Machine-learning estimates, not calculations

## Ti3AlC (100) [Pm-3m]/AuSn (10-10) [P63/mmc] interface
ML-estimated r2SCAN+rVV10 results
work of separation (WoS): 2.33 J/m2

## Y5Si3 (0001) [P63/mcm]/Al2O3 (0001) [R-3c] interface
ML-estimated r2SCAN+rVV10 results
remark: this method failed a lab check: work of separation
work of separation (WoS): 2.7 J/m2

## P63/mmc Ru(0001) on P212121 ZnO2H2(010)
ML-estimated r2SCAN+rVV10 results
remark: this method failed a lab check: work of separation
work of separation (WoS): 1.67 J/m2

## Ni3P (110) [I-4]/Bi4Se3 (0001) [R-3m] interface
ML-estimated r2SCAN+rVV10 results
work of separation (WoS): 1 J/m2

## R-3c InF3(01-12) on I-42d CuGaSe2(103)
ML-estimated r2SCAN+rVV10 results
work of separation (WoS): 0.82 J/m2

## Mo(110) on BaO(110) (rock salt structure)
ML-estimated r2SCAN+rVV10 results
remark: this method failed a lab check: a work of adhesion's change between two substrates
interfacial cleavage energy: 1.53 J/m2

## Ni (111)/Y2Si2O7 (111) stack
ML-estimated r2SCAN+rVV10 results
remark: this method failed a lab check: a work of adhesion's change between two substrates
interfacial cleavage energy: 1.01 J/m2

## MoB2 (10-11) [R-3m]/Ti3B4 (001) [Immm] interface
ML-estimated r2SCAN+rVV10 results
work of separation (WoS): 4.91 J/m2